Surrogate-model predictions

* Cmcm ZrSi(010) on I4/mmm NbGa$_{3}$(112): ML-r2SCAN+rVV10 interface separation energy 3.13 J/m^2
* Fm-3m Ag(100) on Fm-3m Al(111): ML-r2SCAN+rVV10 interface separation energy 2.01 J/m^2
* Fm-3m Pb(111) on Fm-3m SnF3(111): ML-r2SCAN+rVV10 (remark: this method failed a lab check: work of separation) interface separation energy 0.34 J/m^2
* Pm-3m YbIn(111) on C2/c LaNbO$_{4}$(010): ML-r2SCAN+rVV10 (remark: this method failed a lab check: work of separation) interface separation energy 0.95 J/m^2
* P6$_{3}$mc GaN(11-20) on Fm-3m ThO$_{2}$(110): ML-r2SCAN+rVV10 interface separation energy 1.32 J/m^2
* F-43m AlAs(110) on F-43m TiNiSn(110): ML-r2SCAN+rVV10 interface separation energy 2.49 J/m^2
* Fd-3m ZrMo2(100) on P-3m1 CaI2(0001): ML-r2SCAN+rVV10 (remark: this method failed a lab check: work of separation) interface separation energy 0.54 J/m^2
* Cmcm ScGe(001) on Pbca HfO$_{2}$(001): ML-r2SCAN+rVV10 (remark: this method failed a lab check: work of separation) interface separation energy 1.91 J/m^2
* Fm-3m Ni(110) on Pm-3m BaSnO$_{3}$(100): ML-r2SCAN+rVV10 (remark: this method failed a lab check: work of separation) interface separation energy 2.11 J/m^2
* Pm-3m MgAg(111) on R-3 In$_{6}$WO$_{12}$(0001): ML-r2SCAN+rVV10 (remark: this method failed a lab check: work of separation) interface separation energy 1.59 J/m^2
* Pnma Sr$_{3}$GeO(100) on P-4m2 InGaP$_{2}$(100) [zincblende (110)]: ML-r2SCAN+rVV10 interface separation energy 1.15 J/m^2
* Pbca ZnSb(010) on P4/nmm LaSF(001): ML-r2SCAN+rVV10 interface separation energy 0.43 J/m^2
* P63/mmc Ti(0001) on Pmc21 AlGaN2(010) [wurtzite (10-10)]: ML-r2SCAN+rVV10 (remark: this method failed a lab check: work of separation) interface separation energy 3.39 J/m^2
* P2$_{1}$/c Pt$_{5}$Se$_{4}$(001) on R-3m NaLuS$_{2}$(10-14): ML-r2SCAN+rVV10 (remark: this method failed a lab check: work of separation) interface separation energy 0.73 J/m^2
* P6$_{3}$/mmc AuSn(10-10) on Fm-3m LaSb(100): ML-r2SCAN+rVV10 interface separation energy 1 J/m^2
* R-3m MgB$_{9}$N(01-15) on Pnnm FeAs$_{2}$(010): ML-r2SCAN+rVV10 interface separation energy 2.16 J/m^2
* I4/mmm Sr$_{2}$TiO$_{4}$(110) on F-43m LiZnP(110): ML-r2SCAN+rVV10 interface separation energy 0.76 J/m^2
* Fm-3m TaN(100) on Cmcm VB(010): ML-r2SCAN+rVV10 interface separation energy 5.99 J/m^2
* C2/c ZrMo$_{2}$O$_{8}$(20-1) on P-3m1 ZrSe$_{2}$(0001): ML-r2SCAN+rVV10 interface separation energy 0.21 J/m^2
* P63/mmc Er(10-10) on I4/m Nb21S8(110): ML-r2SCAN+rVV10 interface separation energy 3.13 J/m^2
* P-3m1 Sm$_{2}$O$_{2}$S(0001) on R-3m RbHoO$_{2}$(10-11): ML-r2SCAN+rVV10 interface separation energy 0.56 J/m^2
* Im-3m Cs(100) on Fm-3m PbSe(100): ML-r2SCAN+rVV10 (remark: this method failed a lab check: work of separation) interface separation energy 0.49 J/m^2
* Fd-3m LuRh$_{2}$(110) on P6$_{3}$/mmc NiAs(10-10): ML-r2SCAN+rVV10 interface separation energy 3.09 J/m^2
* Pm-3m ThRh$_{3}$(111) on Im-3m Cr(100): ML-r2SCAN+rVV10 interface separation energy 3.57 J/m^2
* Pm-3m ScAl3(111) on P63/mmc Pm(0001): ML-r2SCAN+rVV10 interface separation energy 2.34 J/m^2
* Cmc2$_{1}$ Mg$_{2}$PN$_{3}$(100) on P4$_{2}$/m La$_{2}$Pd$_{2}$O$_{5}$(110): ML-r2SCAN+rVV10 interface separation energy 1.47 J/m^2
* P6$_{3}$/mmc Ti$_{2}$GaN(0001) on Immm Nb$_{3}$B$_{4}$(001): ML-r2SCAN+rVV10 interface separation energy 4.34 J/m^2
* Fm-3m Ag(100) on Im-3m Cr(110): ML-r2SCAN+rVV10 interface separation energy 2.97 J/m^2
* R-3m B13C2(0001) on Fm-3m Pt(111): ML-r2SCAN+rVV10 interface separation energy 5.02 J/m^2
* Fm-3m Ag(100) on P63/mcm Sc5Si3(10-10): ML-r2SCAN+rVV10 interface separation energy 2.36 J/m^2
* Cmcm Pd$_{3}$S(001) on P6/mmm YCu$_{5}$(0001): ML-r2SCAN+rVV10 interface separation energy 3.24 J/m^2
* Fm-3m HfC(100) on P-3m1 HfSe$_{2}$(0001): ML-r2SCAN+rVV10 (remark: this method failed a lab check: work of separation) interface separation energy 0.66 J/m^2